# Output of a DFT surrogate (not calculations)

Crystal & Theory & Unrelaxed work of separation W_sep [J/m2] \\
\hline
single-layer PdSe2/AuAl2 (111) & ML-r2SCAN+rVV10 & 2.1 \\
single-layer MoSe2/Mg (0001) & ML-r2SCAN+rVV10 & 0.5 \\
single-layer MoSi2N4/TiC (100) & ML-r2SCAN+rVV10 & 0.4 \\
single-layer PtTe2/Ni (111) & ML-r2SCAN+rVV10 & 1.7 \\
single-layer WS2/Td-MoTe2 & ML-r2SCAN+rVV10 & 0.3 \\
monolayer MoSe2 on Hf(0001) & ML-r2SCAN+rVV10 & 2.1 \\
single-layer PdSe2/NiAl (110) & ML-r2SCAN+rVV10 & 2.6 \\
single-layer PdSe2/NiSi2 (111) & ML-r2SCAN+rVV10 & 1.8 \\
single-layer PdS2/Ti (0001) & ML-r2SCAN+rVV10 & 6.9 \\
single-layer GeS/IrTe2 & ML-r2SCAN+rVV10 & 0.3 \\
monolayer HfSe2 on Bi(01-12) & ML-r2SCAN+rVV10 & 0.3 \\
monolayer PdS2 on TiS2 & ML-r2SCAN+rVV10 & 0.3 \\